| Formula | Symmetry | Case | Functional | Median lifetime of heat-carrying phonons [ps] |
|---|---|---|---|---|
| monoclinic Fe3S8Si2 | No. 14 | at 300 K | ML-r2SCAN+U | 15.8 |
| orthorhombic B2Ni9O16Y3 | No. 65 | at 300 K | ML-r2SCAN+U | 9.0 |
| trigonal CaI6Zr | No. 163 | at 300 K | ML-r2SCAN+U+rVV10 | 10.6 |
| monoclinic Ag4S10ScSnY3 | No. 5 | at 300 K | ML-r2SCAN | 2.12 |
| rhombohedral europium(II) metaborate (EuB2O4) | No. 148 | at 300 K | ML-r2SCAN+U | 4.9 |
| monoclinic CuP2S8Sr2Y | No. 6 | at 300 K | ML-r2SCAN+rVV10 | 6.4 |
| orthorhombic Ba2F3GdGe2O6 | No. 60 | at 300 K | ML-r2SCAN | 11.0 |
| monoclinic BiGa2Mg5O14V2 | No. 15 | at 300 K | ML-r2SCAN+U | 13.4 |
| triclinic HfMgPt2Sb2 | No. 1 | at 300 K | ML-r2SCAN+rVV10 | 31.8 |
| rhombohedral BaMgSSe | No. 160 | at 300 K | ML-r2SCAN+rVV10 | 7.1 |
| monoclinic CsGaNi3O7Re | No. 3 | at 300 K | ML-r2SCAN | 9.9 |
| triclinic Lu3P5Se20Y2 | No. 2 | at 300 K | ML-r2SCAN+rVV10 | 10.9 |
| tetragonal O19Rb8Ta6 | No. 87 | at 300 K | ML-r2SCAN | 7.2 |
| ScGd2VO6 | R3 | at 300 K | ML-r2SCAN+U | 14.7 |
| monoclinic CrMgO5Si | No. 15 | at 300 K | ML-r2SCAN+U | 1.95 |
| cubic Co3Cr2Ge3O12 | No. 230 | at 300 K | ML-r2SCAN+U | 1.97 |
| triclinic GdO6Sr3Yb | No. 1 | at 300 K | ML-r2SCAN | 12.0 |
| orthorhombic CrMgS4Y | No. 74 | at 300 K | ML-r2SCAN | 37.8 |
| triclinic AsBa2LaO4Zr | No. 1 | at 300 K | ML-r2SCAN | 4.6 |
| rhombohedral Cu4P10Sn | No. 160 | at 300 K | ML-r2SCAN | 7.1 |
| Sr2BeN2 | C2/m | at 300 K | ML-r2SCAN | 8.3 |
| orthorhombic CaHfN2 | No. 59 | at 300 K | ML-r2SCAN | 7.4 |
| trigonal CrN4SrTh | No. 156 | at 300 K | ML-r2SCAN | 10.5 |
| cubic barium nitride (Ba3N2) | No. 206 | at 300 K | ML-r2SCAN | 8.8 |